Estimates, from a fitted model

# ML-estimated energy of formation [eV/atom]; ML-estimated volume per atom [Å³]
UInS3 is -1.3 23
ThHf is -0.10 28
PuSn4 is -0.39 26
U2H4GeO10 is -2.2 12.8
PrAm4CoO9 is -3.3 13.5
UGePd2 is -0.63 17.9
Ba4NpGe5 is -0.67 30
UNi13 is -0.11 11.8